Machine-learning estimates, not calculations

Pm-3m PaIr₃(100)/I4/mmm protactinium(101) interface
functional: ML-predicted r²SCAN+rVV10
work of separation W_sep: 6.16 J m-2

C2/m Pt3Si(10-1) on Fddd BaAu2P4(001)
functional: ML-predicted r²SCAN+rVV10
remark: this method failed a lab check: work of separation
work of separation W_sep: 1.91 J m-2

I4₁/amd yttrium disilicide (001)/Im-3m tungsten(111) interface
functional: ML-predicted r²SCAN+rVV10
work of separation W_sep: 4.47 J m-2

lanthanum(001)/Mo-terminated rhombohedral MoB2-type molybdenum diboride (0001) stack
functional: ML-predicted r²SCAN+rVV10
remark: this method has passed no lab check, and failed one on pairs that react
work of separation W_sep: 2.76 J m-2

P6₃/m actinium chloride (10-10)/R-3m yttrium oxyfluoride (01-12) interface
functional: ML-predicted r²SCAN+rVV10
work of separation W_sep: 0.39 J m-2

P6₃/mmc ruthenium(10-10)/Im-3m potassium(100) interface
functional: ML-predicted r²SCAN+rVV10
work of separation W_sep: 1.42 J m-2

Pm-3m TiIr₃(110)/Fm-3m copper(111) interface
functional: ML-predicted r²SCAN+rVV10
work of separation W_sep: 3.88 J m-2

F-43m NdPdBi(110)/F-43m zinc telluride (110) interface
functional: ML-predicted r²SCAN+rVV10
work of separation W_sep: 0.93 J m-2

P-3m1 Co₂AlSi₂(01-11)/Fm-3m lithium fluoride (100) interface
functional: ML-predicted r²SCAN+rVV10
remark: this method failed a lab check: work of separation
work of separation W_sep: 0.57 J m-2

Fm-3m TiN(100) on R-3m RbErS2(10-14)
functional: ML-predicted r²SCAN+rVV10
remark: this method failed a lab check: work of separation
work of separation W_sep: 0.74 J m-2

ruthenium(0001)/spinel-type magnesium aluminate (001) stack
functional: ML-predicted r²SCAN+rVV10
remark: this method failed a lab check: a work of adhesion's change between two substrates
work of separation W_sep: 1.02 J m-2

thallium(0001)/wurtzite-type zinc oxide (11−20) stack
functional: ML-predicted r²SCAN+rVV10
remark: this method failed a lab check: a work of adhesion's change between two substrates
work of separation W_sep: 0.7 J m-2